Machine-learning estimates, not calculations

surrogate r2SCAN run on Cu2O in Pn-3m, phosphorus migration by the interstitial mechanism, cuprite, charge +3 finished: migration barrier = 0.95 eV